Rough figures, taken from calculations and perturbed at random

Within approximate HSE06, one N atom in place of a host O atom next to B on the Si sublattice in zircon-type HfSiO4 (remark: B_Si–N_O(+4) has rearranged away from the named sites) is found to have a transition level above valence band (+4/+3) of 1.37 eV.

C substituting for S next to Nb substituting for W in bulk 2H-WS2 was studied in approximate HSE06, where its location of ε(-1/-2) above the valence band edge equals 0.5 eV.

Within approximate HSE06, C on Ga's site next to Cd on Ga's site in wurtzite GaN is found to have a ε(+1/0) referenced to the valence band edge of 0.9 eV.

One F atom in place of a host O atom as a nearest neighbour of a vacant O site in monoclinic ZrO2 in P21/c was studied in approximate HSE06 (remark: at or just beyond a band edge in HSE06), where its ε(-1/-2) − E_V equals 5.15 eV.

The N-on-O substitution as a nearest neighbour of a single N atom replacing O in baddeleyite-type HfO2 was studied in approximate HSE06, where its +3/+2 ionization level above the VBM equals 2.21 eV.

Interstitial O beside a Ga_Al substitution in α-Al2O3 was studied in approximate HSE06 (remark: the host may rearrange around Ga_Al–O_i(+2)), where its ε(+2/+1) above the valence band maximum equals -0.18 eV.

Within approximate HSE06, the nearest-neighbour configuration of Y occupying one Al site and Y substituting for Al in wurtzite AlN is found to have a +1/0 level relative to the VBM of -0.11 eV.

Within approximate HSE06, the O_C-V_C complex in 3C-SiC in F-43m is found to have a transition level above valence band (+1/0) of 1.67 eV.

Within approximate HSE06, N vacancy in orthorhombic Si2N2O (remark: v_N(+3) can rearrange into a lower defect; v_N can rearrange into a lower defect) is found to have a (+3/+1) level measured from the valence band maximum of 0.26 eV.

Within approximate HSE06, Cu on Zn's site next to S on O's site in wurtzite ZnO (remark: Cu_Zn–S_O(+4) may not be converged; Cu_Zn–S_O can rearrange into a lower defect) is found to have a transition level above valence band (+4/+2) of 0.12 eV.

The Be_C-Ge_C complex in diamond was studied in approximate HSE06 (remark: at or just beyond a band edge in HSE06), where its +1/0 charge-state transition energy above the VBM equals 0.26 eV.

Titanium in place of one hafnium atom in HfZrO4 in Pc (an ordered alloy) was studied in approximate HSE06, where its +1/0 ionization level above the VBM equals 0.62 eV.